# A fitted model's guesses for known or invented materials (not first-principles results)

ML-r2SCAN run on K2 P4 Zn5 [No. 63], (130) face finished: γ_surf = 0.49 J/m^2